We used a machine-learned model to estimate what the named method would give for every value below; these are not calculations or measurements. Some random noise has been added.

The entry for the PtPb4/germanium(111) interface with substitutional B (remark: an idealized interface) records the surrogate r²SCAN segregation energy per atom (most stable interface position minus a position inside the semiconductor) as -0.3 eV.
If you need the interfacial segregation energy for the Sn_Si substitutional defect at an interface site in the rhodium/silicon(100) stack (remark: an idealized interface), surrogate r²SCAN gives -0.4 eV.
For the binding energy for neutral defects (energy released on pairing) of the Se_Si–Sc_i pair in diamond cubic Si, surrogate HSE yields 0.68 eV.
Within surrogate r²SCAN, the best-site segregation energy (interface minus semiconductor interior) for an interface between a-Ta0.6Si0.4O2.3 and silicon(100) containing one Sn atom in place of a host Si atom (remark: an idealized interface; a learned potential made the glass) comes to about -0.1 eV.
Modelling antimony on silicon(110) with an interstitial Ag atom at the interface (remark: an idealized interface) with surrogate r²SCAN, one finds that the dopant segregation energy is -2.3 eV.
Next is a germanium atom occupying a zirconium lattice site adjacent to an antimony atom occupying a zirconium lattice site (Ge_Zr–Sb_Zr) in monoclinic ZrO2 (P2_1/c), where surrogate HSE puts the pairing energy (> 0 is attractive) for neutral defects at about 0.79 eV.
The surrogate HSE data give the complex binding energy (positive means attraction) for neutral pair from neutral constituents for chromium incorporated on the silicon sublattice next to calcium incorporated on the silicon sublattice in beta-Si3N4 as 1.87 eV.
With the surrogate HSE functional, the binding energy Eb (neutral defects, positive if bound) for interstitial B next to interstitial C in diamond-cubic Ge (Fd-3m) works out to 3.09 eV.
Evaluating the association energy (energy cost of separating the pair) for neutral defects for vanadium replacing Ge next to Be replacing Si in zinc-blende Si0.5Ge0.5 (an ordered alloy) with surrogate HSE gives 1.62 eV.
Checked the surrogate HSE association energy for neutral defects (isolated defects minus complex) for the sodium–silicon complex (Na_{i}–Si_{Te}) in cubic cadmium telluride and got about 1.3 eV.
In surrogate HSE, the pair binding energy (neutral defects, > 0 is attractive) associated with bismuth at a substitutional site neighboring beryllium at a substitutional site (Bi_Si–Be_Si) in diamond cubic elemental silicon is about 1.9 eV.
Within the surrogate r2SCAN+rVV10 approximation, the separation energy per unit area (after relaxation, impurity kept on the side that minimizes the energy) for the niobium(110)/polar orthorhombic hafnia-structured zirconia(100) interface with 1.2e15 atoms/cm² of Si (remark: this method failed a lab check: a work of adhesion's change between two substrates) takes the value 1.60 J m-2.
With surrogate HSE, the complex binding energy for neutral defects (energy cost of separating the pair) for H on P's site next to vanadium on In's site in zinc-blende InP (F-43m) is 1.0 eV.
Applied to interstitial Zn placed at the titanium digermanide-on-silicon(111) interface (remark: an idealized interface), surrogate r²SCAN gives the interface segregation energy (referenced to the dopant inside the semiconductor, negative if the best interface site attracts it) as -2.4 eV.
The E_bind (neutral defects, positive = bound) that surrogate HSE assigns to Fe on Si's site next to interstitial C in diamond cubic Si (Fd-3m) is 1.69 eV.
With surrogate HSE, the binding energy (positive if they attract) (between neutral defects) for the Bi_O-Cr_Al complex in θ-Al2O3 is 1.0 eV.
The surrogate HSE functional places the interstitial detachment energy (cost of moving the added interstitial far from the cluster, all species neutral) for one Ni atom in an interstitial position trapped by the vacancy-dopant cluster AsV in diamond-cubic Ge at 3.2 eV.
The sequential binding energy (energy with which the preformed neutral cluster holds one further neutral interstitial) for one Sc atom in an interstitial position bound to a dopant-vacancy complex of composition B3V in diamond cubic silicon, according to surrogate HSE, is about 4.27 eV.
